{"formula": "LiBr", "sg": "F-43m", "xc": "ML-DFT-r2SCAN", "largest longitudinal d [pC/N]": 11.9}
{"formula": "CaVMn2O7", "sg": "C2", "xc": "ML-r²SCAN+U and HSE06", "largest longitudinal d [pC/N]": 10.5}
{"formula": "BrO2Cl", "sg": "P2_12_12_1, no. 19", "xc": "ML-r²SCAN+rVV10 and r²SCAN", "largest longitudinal d [pC/N]": 7.2}
{"formula": "KH2VO4", "sg": "Fdd2", "xc": "ML-DFT-r2SCAN", "largest longitudinal d [pC/N]": 7.7}
{"formula": "In4P6C12Se", "sg": "I-43m", "xc": "ML-DFT-r2SCAN", "largest longitudinal d [pC/N]": 1.9}
{"formula": "SiAsPS6", "sg": "Cc, no. 9", "xc": "ML-r²SCAN+rVV10 and r²SCAN", "largest longitudinal d [pC/N]": 6.4}
{"formula": "Ni2Mo3O8", "sg": "P6_3mc, no. 186", "xc": "ML-r²SCAN+U and HSE06", "largest longitudinal d [pC/N]": 3.8}
{"formula": "MgTiIrAl", "sg": "F-43m, no. 216", "xc": "ML-DFT-r2SCAN", "largest longitudinal d [pC/N]": 1.3}
{"formula": "LiGe2N3", "sg": "Cmc2_1, no. 36", "xc": "ML-DFT-r2SCAN", "largest longitudinal d [pC/N]": 2.9}
{"formula": "GaAlSe2", "sg": "P-6m2", "xc": "ML-r²SCAN+rVV10 and r²SCAN", "largest longitudinal d [pC/N]": 1.2}
{"formula": "Li4CdSi2S7", "sg": "Cc, no. 9", "xc": "ML-DFT-r2SCAN", "largest longitudinal d [pC/N]": 6.1}
{"formula": "CaZr(SO4)3", "sg": "R3c, no. 161", "xc": "ML-DFT-r2SCAN", "largest longitudinal d [pC/N]": 2.3}
{"formula": "Mg2BeCd9Te12", "sg": "P31c, no. 159", "xc": "ML-r²SCAN+rVV10 and r²SCAN", "largest longitudinal d [pC/N]": 3.3}
{"formula": "Na16Sr7Ga2Si8Se7S27", "sg": "Cc, no. 9", "xc": "ML-DFT-r2SCAN", "largest longitudinal d [pC/N]": 9.8}
{"formula": "Sr7Cl2F12", "sg": "P-6, no. 174", "xc": "ML-DFT-r2SCAN", "largest longitudinal d [pC/N]": 4.2}
{"formula": "YIn2CrO6", "sg": "R3, no. 146", "xc": "ML-r²SCAN+U and HSE06", "largest longitudinal d [pC/N]": 6.5}
{"formula": "IrSeCl", "sg": "P3m1", "xc": "ML-r²SCAN+rVV10 and r²SCAN", "largest longitudinal d [pC/N]": 4.0}
{"formula": "CsVP2S7", "sg": "C2, no. 5", "xc": "ML-r²SCAN+rVV10 and HSE06", "largest longitudinal d [pC/N]": 8.8}
{"formula": "InAl4As5", "sg": "Imm2, no. 44", "xc": "ML-r²SCAN+rVV10 and r²SCAN", "largest longitudinal d [pC/N]": 0.5}
{"formula": "Na6MgO4", "sg": "P63mc", "xc": "ML-DFT-r2SCAN", "largest longitudinal d [pC/N]": 3.9}
{"formula": "Ca2Ga2O5", "sg": "Ima2", "xc": "ML-DFT-r2SCAN", "largest longitudinal d [pC/N]": 4.6}
{"formula": "MgCdTe2", "sg": "R3m", "xc": "ML-r²SCAN+rVV10 and r²SCAN", "largest longitudinal d [pC/N]": 3.7}
{"formula": "Na6HgSe2O2", "sg": "P6_3mc, no. 186", "xc": "ML-r²SCAN+rVV10 and r²SCAN", "largest longitudinal d [pC/N]": 10.7}
{"formula": "Y3Sc2Ti3Pb2O5F25", "sg": "P23, no. 195", "xc": "ML-PBEsol+U", "largest longitudinal d [pC/N]": 3.6}
{"formula": "ZnSi8S", "sg": "Cm, no. 8", "xc": "ML-DFT-r2SCAN", "largest longitudinal d [pC/N]": 1.0}
{"formula": "BCoTeO6", "sg": "P312, no. 149", "xc": "ML-r²SCAN+U", "largest longitudinal d [pC/N]": 1.0}
{"formula": "Sr3ZnHfWO9", "sg": "P6_3mc, no. 186", "xc": "ML-DFT-r2SCAN", "largest longitudinal d [pC/N]": 4.8}
{"formula": "AuSF", "sg": "P3m1", "xc": "ML-r²SCAN+rVV10 and r²SCAN", "largest longitudinal d [pC/N]": 10.0}
{"formula": "Ba3BeSeS4", "sg": "I-42m, no. 121", "xc": "ML-r²SCAN+rVV10 and r²SCAN", "largest longitudinal d [pC/N]": 5.6}
{"formula": "RbPbClO6", "sg": "P6_322, no. 182", "xc": "ML-DFT-r2SCAN", "largest longitudinal d [pC/N]": 0.6}
{"formula": "Te3Al7O13Cl", "sg": "F-43c, no. 219", "xc": "ML-r²SCAN+U and HSE06", "largest longitudinal d [pC/N]": 5.0}
{"formula": "InSb3(AsO4)6", "sg": "R3, no. 146", "xc": "ML-r²SCAN+U and HSE06", "largest longitudinal d [pC/N]": 1.2}